ML estimates for materials that may not exist (not calculations)

ML-r2SCAN meta-GGA run on SrZnSnSe2S2 (Ama2) finished: electronic dielectric permittivity εel (r2SCAN meta-GGA) = 5.56
ML-r2SCAN+rVV10 with HSE06 band edges run on MgSiN₂(100) (β-NaFeO2 type)/Sn(100) interface finished: ΦBn = 3.16 eV